Estimates, from a fitted model

Columns: ML-estimated E_g [eV]; ML-estimated Debye temperature [K]; ML-estimated volume per atom [Å³]; ML-estimated melting point [kelvin]; ML-estimated static dielectric constant
Cs2Ga2Cl6 is 4.48 149 31 590 7.4
Ho0.94Nd0.06ScO3 is 5.84 517 12.4 2400 23.7
CdO7PbTe2 is 2.82 301 13.9 1200 21.0
La4BiSbS9 is 1.66 255 25 1500 32.0
PbTe0.55Se0.35S0.094O0.006 is 0.32 167 31 1100 318
C4H19Cs19Hg7N3.9F0.1Se19 is 2.09 122 27 640 9.2
In0.86Ga0.14As is 0.50 250 27 1200 15.0
monoclinic K2Hg2Te3 (P21/c) is 1.58 124 35 860 13.2
Mg2CdSe3 is 3.17 222 27 1500 7.8
Cd3HgSe4 is 0.94 170 28 1300 12.2
CeAg2Ru0.25V1.75S7 is 0.78 243 20 1200 16.8
Sm2Sn0.6Ti1.4O7 is 3.58 501 12.3 2000 32.2
trigonal Ba3Bi2SeO9 (P-3c1) is 2.51 277 16.6 1400 26.7
CsCd4Al5Se12 is 2.73 200 27 1300 9.1
Ho1.99W0.01O3 is 5.18 386 14.9 2700 12.0
CsLaTlSe2.85S0.15 is 2.04 141 35 1200 14.5